Learned estimates of DFT results for materials that may not exist (not calculations).

* AgV2S4 (P3m1): ML-DFT (r2SCAN) Fermi-level density of states g(E_F) in the presence of SOC 0.363 per eV per atom
* tetragonal Mg3TiNi2 (No. 123): ML-DFT (r2SCAN) Fermi-level density of states g(E_F) in the presence of SOC 0.517 per eV per atom
* Sr2Zr2Sb2OF2 (I4/mmm): ML-DFT (r2SCAN) Fermi-level density of states g(E_F) in the presence of SOC 0.100 per eV per atom
* monoclinic Ba2Pd2Cu (No. 15): ML-DFT (r2SCAN) Fermi-level density of states g(E_F) in the presence of SOC 0.374 per eV per atom
* trigonal NiCuSn2 (No. 164): ML-DFT (r2SCAN) Fermi-level density of states g(E_F) in the presence of SOC 0.392 per eV per atom
* Hf3Pt12Al (P4/mmm): ML-DFT (r2SCAN) Fermi-level density of states g(E_F) in the presence of SOC 0.284 per eV per atom
* hexagonal La6IrSb2 (No. 189): ML-r2SCAN+rVV10 Fermi-level density of states g(E_F) in the presence of SOC 0.84 per eV per atom
* TlCd2Ag5Au2F20 (Pmmm): ML-DFT (r2SCAN) Fermi-level density of states g(E_F) in the presence of SOC 0.286 per eV per atom
* Zn2Bi2SbAu12 (I4/mmm): ML-DFT (r2SCAN) Fermi-level density of states g(E_F) in the presence of SOC 0.352 per eV per atom
* tetragonal Gd5Zn2Al (No. 140): ML-DFT (r2SCAN) Fermi-level density of states g(E_F) in the presence of SOC 0.77 per eV per atom
* tetragonal La2Pd3CuGe4 (No. 115): ML-DFT (r2SCAN) Fermi-level density of states g(E_F) in the presence of SOC 0.450 per eV per atom
* orthorhombic Ca8Ga2Bi (No. 71): ML-DFT (r2SCAN) Fermi-level density of states g(E_F) in the presence of SOC 0.429 per eV per atom